Q: What does ML-r²SCAN+rVV10 with HSE06 band edges give for Pd(111) on top of LaGaO3(120)?
A: The n-type Schottky barrier height is 3.01 eV.

Q: What does ML-r²SCAN+rVV10 with HSE06 band edges give for Cu(111) on top of BaO-terminated BaSnO3(001)?
A: The n-type Schottky barrier height is -0.07 eV.

Task: estimate the ML-r²SCAN+rVV10 with HSE06 band edges result for Cr(110) on top of BaWO4(001).
Answer: n-type Schottky barrier height 1.50 eV

Q: What does ML-r²SCAN+rVV10 with HSE06 band edges give for Rh(001) on top of Hf-terminated SrHfO3(101)?
A: The n-type Schottky barrier height is 3.04 eV.

Task: estimate the ML-r²SCAN+rVV10 with HSE06 band edges result for AgMg(110) on top of ZnF2(110).
Answer: n-type Schottky barrier height 0.78 eV

Task: estimate the ML-r²SCAN+rVV10 with HSE06 band edges result for Cr(110) on top of NaTaO3(001).
Answer: n-type Schottky barrier height 0.02 eV

Q: What does ML-r²SCAN+rVV10 with HSE06 band edges give for K(110) on SrO(110) (rock salt structure)?
A: The n-type Schottky barrier height is 0.97 eV.

Task: estimate the ML-r²SCAN+rVV10 with HSE06 band edges result for Re(0001) on NaF(001) (rock salt structure).
Answer: n-type Schottky barrier height 4.17 eV

Task: estimate the ML-r²SCAN+rVV10 with HSE06 band edges result for Pt3Sn(111) on top of Na2O(110).
Answer: n-type Schottky barrier height 1.16 eV

Q: What does ML-r²SCAN+rVV10 with HSE06 band edges give for Cd(0001) on top of MgAl2O4(001)?
A: The n-type Schottky barrier height is 3.00 eV.

Q: What does ML-r²SCAN+rVV10 with HSE06 band edges give for Ru(0001) on YVO4(100) (zircon structure)?
A: The n-type Schottky barrier height is 0.52 eV.

Task: estimate the ML-r²SCAN+rVV10 with HSE06 band edges result for Re(0001) on CaF2(111) (fluorite structure).
Answer: n-type Schottky barrier height 3.70 eV